Estimated by a model fitted to DFT

According to surrogate HSE06, a substitutional selenium dopant complexed with a substitutional antimony dopant in diamond cubic silicon (space group Fd-3m, cubic) (remark: shallow levels aren't counted) has a transition level above valence band (+1/0) of 1.02 eV.
According to ML-HSE06, Re on Ga's site next to interstitial Mn in wurtzite GaN (space group P63mc) (remark: shallow levels aren't counted) has a transition level above valence band (+1/0) of 2.41 eV.
According to ML-estimated HSE06, gallium substituting for aluminum complexed with carbon substituting for aluminum in 2H-aluminum nitride (remark: shallow levels aren't counted) has a transition level above valence band (-1/-3) of 5 eV.
At the ML-HSE06 level, a missing indium atom complexed with silver substituting for indium in InGaZnO₄ (IGZO) (space group P2/m, monoclinic) (an ordered alloy) (remark: shallow levels aren't counted) shows a transition level above valence band (-3/-4) of 2.16 eV.
At the ML-HSE06 level, La on Ge's site next to Sr on Ge's site in rutile GeO2 (space group P42/mnm) (remark: shallow levels aren't counted) shows a transition level above valence band (0/-1) of 1.09 eV.
At the surrogate HSE06 level, barium substituting for aluminum complexed with arsenic substituting for aluminum in α-aluminum oxide (remark: shallow levels aren't counted) shows a transition level above valence band (+3/+2) of 0.47 eV.
At the ML-estimated HSE06 level, titanium substituting for hafnium complexed with tin substituting for hafnium in o-hafnia (space group Pca2₁, orthorhombic) (remark: shallow levels aren't counted) shows a transition level above valence band (+2/+1) of 0.43 eV.
According to ML-predicted HSE06, the fluorine interstitial complexed with arsenic substituting for gallium in β-gallium(III) oxide (space group C2/m, monoclinic) (remark: shallow levels aren't counted) has a transition level above valence band (+2/+1) of 0.37 eV.
At the surrogate HSE06 level, silicon substituting for hafnium complexed with phosphorus substituting for oxygen in ordered Hf₀.₅Zr₀.₅O₂ (space group Pc, monoclinic) (an ordered alloy) (remark: shallow levels aren't counted) shows a transition level above valence band (+3/+1) of 2.83 eV.
According to ML-predicted HSE06, silicon substituting for zirconium complexed with rhenium substituting for zirconium in monoclinic zirconium dioxide (remark: shallow levels aren't counted) has a transition level above valence band (0/-1) of 4.63 eV.
At the surrogate HSE06 level, phosphorus substituting for oxygen complexed with carbon substituting for hafnium in hafnon (hafnium orthosilicate) (remark: shallow levels aren't counted) shows a transition level above valence band (+5/+3) of 1.57 eV.
According to ML-HSE06, molybdenum substituting for tungsten complexed with arsenic substituting for tungsten in 2H-tungsten disulphide (remark: shallow levels aren't counted) has a transition level above valence band (0/-1) of 0.19 eV.